Within ML-r²SCAN, HgZn2S3 [Cmc21] (at 300 K) is found to have a κL (isotopically pure) of 2.6 W m-1 K-1.
Cr5GaN6 [C2/m, no. 12] (300 K) was studied in ML-r²SCAN, where its κL (isotopically pure) equals 29 W m-1 K-1.
SiAg3PS5 [P-31m, no. 162] (300 K) was studied in ML-r²SCAN, where its κL (isotopically pure) equals 0.6 W m-1 K-1.
La3YSe6 [Pnnm] (temperature: 300) was studied in ML-r2SCAN+rVV10, where its directionally averaged lattice thermal conductivity κl at room temperature for a monoisotopic composition (Peierls–Boltzmann equation, r2SCAN) equals 1.7 W m-1 K-1.
Within ML-r²SCAN, Y2CaPo4 [C2/m, no. 12] is found to have a directionally averaged lattice thermal conductivity κl at room temperature for a monoisotopic composition (Peierls–Boltzmann equation, r2SCAN) of 2.2 W m-1 K-1.
Within ML-r2SCAN+rVV10, Cd3Te2Se [Cc, no. 9] (temperature: 300) is found to have a directionally averaged lattice thermal conductivity κl at room temperature for a monoisotopic composition (Peierls–Boltzmann equation, r2SCAN) of 3 W m-1 K-1.
TiMnSm2O6 [P21/c, no. 14] (300 K) was studied in ML-r2SCAN+U, where its κL (isotopically pure) equals 4 W m-1 K-1.
Within ML-r²SCAN, SnCaTl2O6 [R3, no. 146] is found to have a directionally averaged lattice thermal conductivity κl at room temperature for a monoisotopic composition (Peierls–Boltzmann equation, r2SCAN) of 6 W m-1 K-1.
M'-TaTmO4 (300 K) was studied in ML-r²SCAN, where its κL (isotopically pure) equals 6 W m-1 K-1.
Within ML-r²SCAN, IrNaCs3O4 [C2/c, no. 15] is found to have a directionally averaged lattice thermal conductivity κl at room temperature for a monoisotopic composition (Peierls–Boltzmann equation, r2SCAN) of 1.0 W m-1 K-1.
W2Cr2S7 [P2/m, no. 10] (300 K) was studied in ML-r²SCAN, where its κL (isotopically pure) equals 33 W m-1 K-1.
Cu4VTe4 [I-42m] was studied in ML-r²SCAN, where its directionally averaged lattice thermal conductivity κl at room temperature for a monoisotopic composition (Peierls–Boltzmann equation, r2SCAN) equals 4 W m-1 K-1.
KAs [P212121, no. 19] was studied in ML-r2SCAN+rVV10, where its directionally averaged lattice thermal conductivity κl at room temperature for a monoisotopic composition (Peierls–Boltzmann equation, r2SCAN) equals 0.7 W m-1 K-1.
Within ML-r²SCAN, Na12Rb2GeSe8S [P4bm, no. 100] (temperature: 300) is found to have a directionally averaged lattice thermal conductivity κl at room temperature for a monoisotopic composition (Peierls–Boltzmann equation, r2SCAN) of 0.7 W m-1 K-1.
NaGeB3 [Pnnm, no. 58] (temperature: 300) was studied in ML-r²SCAN, where its directionally averaged lattice thermal conductivity κl at room temperature for a monoisotopic composition (Peierls–Boltzmann equation, r2SCAN) equals 5 W m-1 K-1.
Within ML-r²SCAN, Ba2Ag2TeO6 [C2/m, no. 12] (300 K) is found to have a κL (isotopically pure) of 1.8 W m-1 K-1.